Surrogate-model predictions

formula & space group & case & functional & result \\
\hline
alpha-Al2O3 & R-3c & Fe-on-Al substitution neighboring a Be-on-Al substitution & ML-estimated HSE06 hybrid DFT & association energy (positive means attraction) for EF at the VBM -0.64 eV \\
wurtzite GaN & P6_3mc & Cl at an interstitial site neighboring a Sc-on-Ga substitution & estimated HSE06 hybrid DFT & association energy (positive means attraction) for (Sc(Ga)-Cl(i))¹⁺ formed from Sc(Ga)⁰ + Cl(i)¹⁺ 0.45 eV \\
monoclinic HfO2 & P2_1/c & N at an interstitial site neighboring an In-on-Hf substitution & ML-predicted HSE06 hybrid DFT & association energy (positive means attraction) for neutral pair from neutral constituents 2.53 eV \\
ZB GaAs & - & Si-on-Ga substitution neighboring a Ba-on-Ga substitution & surrogate HSE06 hybrid DFT & association energy (positive means attraction) for (Ba(Ga)-Si(Ga))¹⁺ formed from Ba(Ga)⁰ + Si(Ga)¹⁺ 0.36 eV \\
InGaZnO4 & P2/m & Si-on-In substitution neighboring a Sc-on-Ga substitution, an ordered alloy & ML-predicted HSE06 hybrid DFT & association energy (positive means attraction) for EF at the VBM 0.17 eV \\
wurtzite AlN & P6_3mc & Na at an interstitial site neighboring a Mg-on-Al substitution & ML-HSE06 hybrid DFT & association energy (positive means attraction) for neutral pair from neutral constituents 5.7 eV \\
zinc-blende Si0.5Ge0.5 & - & Na at an interstitial site neighboring a Zn-on-Si substitution, an ordered alloy & surrogate HSE06 hybrid DFT & association energy (positive means attraction) for EF at the VBM 0.47 eV \\
diamond cubic Si & - & S substitutional neighboring a B substitutional & surrogate HSE06 hybrid DFT & association energy (positive means attraction) for (B(Si)-S(Si))⁰ formed from B(Si)¹⁻ + S(Si)¹⁺ 0.5 eV \\